Learned estimates of DFT results for materials that may not exist (not simulated directly)

ML-DFT (r2SCAN) run on amorphous Al24.8Mg11.6Si5O58.7 (remark: a learned potential made the glass) finished: estimated band gap including tail states = 3.97 eV
ML-r²SCAN+D3 run on amorphous gallium-germanium-antimony-selenium (9 at.% Ga, 10 at.% Ge, 6 at.% Sb and 75 at.% Se) (remark: a learned potential made the glass) finished: estimated Eg excluding tail states = 1.47 eV
ML-DFT (r2SCAN) run on amorphous Si31.8Y5.2O46N17 (remark: a learned potential made the glass) finished: estimated band gap including tail states = 3.67 eV
ML-DFT (r2SCAN) run on amorphous Mg21.8Si16Al3.3O58.8 (remark: a learned potential made the glass) finished: estimated band gap including tail states = 4.18 eV
ML-hybrid DFT (HSE06) run on amorphous As60Ge10S30 (remark: a learned potential made the glass) finished: estimated Eg excluding tail states = 1.97 eV
ML-hybrid DFT (HSE06) run on amorphous Sc16Al13Si9.2O61.8 (remark: a learned potential made the glass) finished: estimated band gap including tail states = 5.44 eV
ML-hybrid DFT (HSE06) run on amorphous Si58Ga14Te28 (remark: a learned potential made the glass) finished: estimated Eg excluding tail states = 1.69 eV
ML-hybrid DFT (HSE06) run on amorphous Si53Sb10As9Te28 (remark: a learned potential made the glass) finished: estimated Eg excluding tail states = 1.59 eV
ML-DFT (r2SCAN) run on amorphous Al20.9Ta13.1Sr3.4O53.3N9.4 (remark: a learned potential made the glass) finished: estimated band gap including tail states = 3.18 eV
ML-DFT (r2SCAN) run on amorphous Al17Si14.5Ti4.7O63.8 (remark: a learned potential made the glass) finished: estimated band gap including tail states = 3.11 eV
ML-r²SCAN+D3 run on amorphous silicon-antimony-tellurium (11 at.% Si, 29 at.% Sb and 60 at.% Te) (remark: a learned potential made the glass) finished: estimated Eg excluding tail states = 1.11 eV
ML-hybrid DFT (HSE06) run on amorphous Ta/Sc-doped SiO2 (20 cation % Ta and 4 cation % Sc) (remark: a learned potential made the glass) finished: estimated band gap including tail states = 5.32 eV
ML-hybrid DFT (HSE06) run on amorphous Si25.6Sr5.6Ta3.3Ti2.6O48.5N14.5 (remark: a learned potential made the glass) finished: estimated band gap including tail states = 3.59 eV
ML-DFT (r2SCAN) run on amorphous Al16.6Si15.4Y7.3Sc1.2O41N18.4 (remark: a learned potential made the glass) finished: estimated band gap including tail states = 3.42 eV
ML-r²SCAN+D3 run on amorphous silicon-antimony-sulfur (10 at.% Si, 21 at.% Sb and 69 at.% S) (remark: a learned potential made the glass) finished: estimated Eg excluding tail states = 1.93 eV
ML-hybrid DFT (HSE06) run on amorphous Si21.7Y7.8Al6.1O64.3 (remark: a learned potential made the glass) finished: estimated band gap including tail states = 5.83 eV
ML-hybrid DFT (HSE06) run on amorphous germanium-silicon-selenium (33 at.% Ge, 10 at.% Si and 57 at.% Se) (remark: a learned potential made the glass) finished: estimated Eg excluding tail states = 2.18 eV
ML-DFT (r2SCAN) run on amorphous La59Sb41 oxynitride with 19% N (remark: a learned potential made the glass) finished: estimated band gap including tail states = 2.66 eV
ML-r²SCAN+D3 run on amorphous gallium-germanium-arsenic-selenium-sulfur (8 at.% Ga, 29 at.% Ge, 15 at.% As, 4 at.% Se and 44 at.% S) (remark: a learned potential made the glass) finished: estimated Eg excluding tail states = 1.72 eV
ML-DFT (r2SCAN) run on amorphous Si19.7Y11.5Sr6O62.8 (remark: a learned potential made the glass) finished: estimated band gap including tail states = 4.57 eV
ML-DFT (r2SCAN) run on amorphous Al/Y-doped SiO2 (11 cation % Al and 10 cation % Y) (remark: a learned potential made the glass) finished: estimated band gap including tail states = 4.87 eV
ML-r²SCAN+D3 run on amorphous germanium-silicon-selenium-sulfur (11 at.% Ge, 14 at.% Si, 37 at.% Se and 38 at.% S) (remark: a learned potential made the glass) finished: estimated Eg excluding tail states = 2.16 eV
ML-hybrid DFT (HSE06) run on amorphous germanium-tellurium-selenium (24 at.% Ge, 34 at.% Te and 42 at.% Se) (remark: a learned potential made the glass) finished: estimated Eg excluding tail states = 1.76 eV
ML-hybrid DFT (HSE06) run on amorphous Al19.7Sc8Si7.6Ti2.7O62 (remark: a learned potential made the glass) finished: estimated band gap including tail states = 4.76 eV
ML-r²SCAN+D3 run on amorphous gallium-germanium-arsenic-tellurium-selenium (11 at.% Ga, 16 at.% Ge, 8 at.% As, 8 at.% Te and 57 at.% Se) (remark: a learned potential made the glass) finished: estimated Eg excluding tail states = 1.56 eV
ML-r²SCAN+D3 run on amorphous antimony-tellurium (27 at.% Sb and 73 at.% Te) (remark: a learned potential made the glass) finished: estimated Eg excluding tail states = 0.85 eV
ML-hybrid DFT (HSE06) run on amorphous Si56Mg19Sc17Ti8 oxide (remark: a learned potential made the glass) finished: estimated band gap including tail states = 4.78 eV
ML-hybrid DFT (HSE06) run on amorphous Sb30Si9Ge50S11 (remark: a learned potential made the glass) finished: estimated Eg excluding tail states = 1.40 eV
ML-hybrid DFT (HSE06) run on amorphous antimony-selenium (26 at.% Sb and 74 at.% Se) (remark: a learned potential made the glass) finished: estimated Eg excluding tail states = 1.39 eV
ML-hybrid DFT (HSE06) run on amorphous germanium-silicon-arsenic-tellurium (16 at.% Ge, 9 at.% Si, 20 at.% As and 55 at.% Te) (remark: a learned potential made the glass) finished: estimated Eg excluding tail states = 1.41 eV
ML-DFT (r2SCAN) run on amorphous Te77Ta23 oxynitride with 28% N (remark: a learned potential made the glass) finished: estimated band gap including tail states = 1.97 eV
ML-hybrid DFT (HSE06) run on amorphous Ta16.7Y16.7O66.7 (remark: a learned potential made the glass) finished: estimated band gap including tail states = 4.90 eV